# ML estimates (not first-principles results)

We ran ML-r²SCAN with HSE06 band edges on the oxygen self-interstitial (O<sub>i</sub>) in Bi<sub>8</sub>IrO<sub>15</sub> (space group P1) (remark: further charges may be stable) and found that its E(0/-) - E<sub>VBM</sub> is 0.8 eV.
When amorphous Si92Ti8 oxynitride with 6% N is calculated with an ML model of a learned potential, the density is 2.3 g cm⁻³.
We ran ML-DFT (r2SCAN) on the (130) surface of SrY<sub>2</sub>O<sub>4</sub> (space group Cmcm) and found that its VBM depth below vacuum is 4.3 eV.
We ran ML-DFT (r2SCAN) on HoHO (space group F-43m) and found that its ΔE<sub>f</sub> is -2.6 eV atom⁻¹.